Estimated by a model fitted to DFT

According to estimated r²SCAN+rVV10, a CaGeN2 (100) [I-42d]/TlBiTe2 (01-12) [R-3m] junction has a work per unit area to separate the interface into two free surfaces of 1.14 J/m2.
At the estimated r²SCAN+rVV10 level, a LaPd3 (100) [Pm-3m]/ScF3 (110) [Pm-3m] junction (remark: this method failed a lab check: work of separation) shows a work per unit area to separate the interface into two free surfaces of 0.81 J/m2.
According to estimated r²SCAN+rVV10, a ThN (111) [Fm-3m]/HoTe (100) [Fm-3m] junction has a work per unit area to separate the interface into two free surfaces of 1.68 J/m2.
According to estimated r²SCAN+rVV10, Cmcm BaPd(010) on Pm-3m LaPd3(100) has a work per unit area to separate the interface into two free surfaces of 1.82 J/m2.
According to estimated r²SCAN+rVV10, a Na (100) [Im-3m]/Cr3C (001) [Pnma] junction has a work per unit area to separate the interface into two free surfaces of 1.33 J/m2.
According to estimated r²SCAN+rVV10, a Nb (110) [Im-3m]/Ti5Si4 (101) [P41212] junction has a work per unit area to separate the interface into two free surfaces of 4.15 J/m2.
At the estimated r²SCAN+rVV10 level, Fm-3m LaH2(111) on I4/mmm Y2BiO2(101) shows a work per unit area to separate the interface into two free surfaces of 1.66 J/m2.
At the estimated r²SCAN+rVV10 level, a SmRh (110) [Pm-3m]/GeTe (11-20) [R3m] junction (remark: this method failed a lab check: work of separation) shows a work per unit area to separate the interface into two free surfaces of 1.81 J/m2.
At the estimated r²SCAN+rVV10 level, C2/m TaSb2(10-1) on P63/mmc Ti3SiC2(0001) shows a work per unit area to separate the interface into two free surfaces of 2.83 J/m2.
According to estimated r²SCAN+rVV10, P63/mmc BN(0001) on P63/mmc Na3P(0001) has a work per unit area to separate the interface into two free surfaces of 0.26 J/m2.
According to estimated r²SCAN+rVV10, a LaPt2 (111) [Fd-3m]/TaSe3 (001) [P21/m] junction has a work per unit area to separate the interface into two free surfaces of 2.01 J/m2.
According to estimated r²SCAN+rVV10, P6/mmm TaB2(10-11) on R-3m La2GeI2(0001) (remark: this method failed a lab check: work of separation) has a work per unit area to separate the interface into two free surfaces of 0.34 J/m2.
According to estimated r²SCAN+rVV10, a PtS2 (0001) [P-3m1]/MgSiAs2 (100) [I-42d] junction has a work per unit area to separate the interface into two free surfaces of 0.49 J/m2.
According to estimated r²SCAN+rVV10, an AlTi4N3 (0001) [P63/mmc]/ThN (100) [Fm-3m] junction has a work per unit area to separate the interface into two free surfaces of 2.34 J/m2.
At the estimated r²SCAN+rVV10 level, R-3c AlF3(01-12) on Pnma Sr2Si(100) shows a work per unit area to separate the interface into two free surfaces of 0.67 J/m2.
According to estimated r²SCAN+rVV10, an Ac (100) [Fm-3m]/ThNi2 (10-11) [P6/mmm] junction has a work per unit area to separate the interface into two free surfaces of 2.13 J/m2.